Machine-learning estimates, not calculations

Fmmm Cs2P3(001) on I4/mcm BaTe2(112)
functional: estimated r²SCAN+rVV10
work of separation per unit area: 0.3 J/m²

P-6m2 MoC(10-10) on R-3 Zn2SiO4(11-20)
functional: estimated r²SCAN+rVV10
remark: this method failed a lab check: work of separation
work of separation per unit area: 1.45 J/m²

CrCl3(0001) (R-3) on a FeAs2(010) (Pnnm) substrate
functional: estimated r²SCAN+rVV10
work of separation per unit area: 0.28 J/m²

ThCl4(001) (I41/amd) on a Sb2Se3(100) (Pnma) substrate
functional: estimated r²SCAN+rVV10
work of separation per unit area: 0.24 J/m²

Fd-3m LaNi2(110) on P6/mmm TaB2(0001)
functional: estimated r²SCAN+rVV10
work of separation per unit area: 4.29 J/m²

Re(0001)/Si-terminated La2SiO5(010) (X1 oxyorthosilicate structure) interface
functional: estimated r²SCAN+rVV10
remark: this method failed a lab check: a work of adhesion's change between two substrates
interface separation energy: 1.08 J/m²

Os(0001)/NaF(110) (rock salt structure) interface
functional: estimated r²SCAN+rVV10
remark: this method failed a lab check: a work of adhesion's change between two substrates
interface separation energy: 0.6 J/m²

KHoS2(0001) (R-3m) on a Cs2TeBr6(111) (Fm-3m) substrate
functional: estimated r²SCAN+rVV10
work of separation per unit area: 0.37 J/m²

PdCoO2(01-12) (R-3m) on a TaN(10-11) (P-6m2) substrate
functional: estimated r²SCAN+rVV10
work of separation per unit area: 3.93 J/m²

Pnma YCrO3(001) on R-3m Ba3V2O8(01-12)
functional: estimated r²SCAN+rVV10
work of separation per unit area: 1.52 J/m²

TiH2(101) (I4/mmm) on a HoHg(100) (Pm-3m) substrate
functional: estimated r²SCAN+rVV10
work of separation per unit area: 2.3 J/m²

CoSn2(110) (I4/mcm) on a Fe(111) (Im-3m) substrate
functional: estimated r²SCAN+rVV10
work of separation per unit area: 3.27 J/m²

Ir(111) (Fm-3m) on a Nb3B4(001) (Immm) substrate
functional: estimated r²SCAN+rVV10
work of separation per unit area: 5.47 J/m²

IrGe4(10-10) (P3121) on a TiGe2(111) (Fddd) substrate
functional: estimated r²SCAN+rVV10
work of separation per unit area: 1.97 J/m²

Fm-3m LaSe(100) on Fm-3m TbAs(100)
functional: estimated r²SCAN+rVV10
work of separation per unit area: 1.48 J/m²

Pt3Ge(101) (I4/mcm) on a PaIr3(100) (Pm-3m) substrate
functional: estimated r²SCAN+rVV10
work of separation per unit area: 3.83 J/m²